Surrogate-model predictions

The F-on-Si substitution and the Mg_Si substitutional defect on neighbouring sites in 4H-SiC was studied in estimated HSE06, where its complex binding energy, F_Si(-1) + Mg_Si(-2) → F_Si–Mg_Si(-3) equals 0.46 eV. Substitutional manganese on the gallium sublattice beside an iron atom occupying a gallium site in wurtzite GaN was studied in estimated HSE06, where its binding energy (positive if they attract) (Fe_Ga(0) + Mn_Ga(0) → Fe_Ga–Mn_Ga(0)) equals 0.22 eV. Br on O's site next to Te on O's site in α-quartz SiO2 was studied in estimated HSE06, where its binding energy evaluated at mid-gap equals 0.61 eV. Within surrogate HSE06, a complex of an extra F atom between lattice sites and Be occupying one Sr site at nearest-neighbour separation in tetragonal SrTiO3 is found to have an energy released by the reaction Be_Sr(0) + F_i(-1) → Be_Sr–F_i(-1) of 0.35 eV. Within ML-HSE, the complex formed by a phosphorus dopant on a hafnium site and the vanadium interstitial in monoclinic hafnium dioxide [P2₁/c, #14] is found to have an association energy for neutral defects (> 0 is attractive) of 2.27 eV. The Fe-on-Al substitution directly beside S occupying one N site in w-AlN was studied in estimated HSE06, where its binding energy at E_F = mid-gap equals 0.6 eV. A nearest-neighbor pair of Nb substituting for Zr and In substituting for Zr in monoclinic ZrO2 was studied in estimated HSE06, where its binding energy for all-neutral constituents equals 3.5 eV. The nearest-neighbour pair of B on the C sublattice and an empty C lattice site in C [Fd-3m] was studied in estimated HSE06, where its neutral binding energy equals 3.88 eV. Within surrogate HSE06, Nb substituting for Ge and one Y atom in place of a host Ge atom on neighbouring sites in rutile GeO2 is found to have a binding energy (positive if they attract) (Fermi level at the conduction band's bottom) of 0.64 eV. Interstitial Li beside Ga substituting for P in zinc-blende InP was studied in estimated HSE06, where its binding energy evaluated at the valence band's top equals -0.22 eV. Substitutional Ti on the Ge site and Pt on the Ge sublattice on neighbouring sites in Ge-I was studied in ML-HSE06, where its binding energy of the complex formed via Pt_Ge(0) + Ti_Ge(0) → Pt_Ge–Ti_Ge(0) equals 0.43 eV. Nb substituting for Y directly beside one Mg atom in place of a host Y atom in bixbyite Y2O3 was studied in ML-predicted HSE06, where its defect-pair binding energy for Mg_Y(-1) + Nb_Y(0) → Mg_Y–Nb_Y(-1) equals 0.14 eV.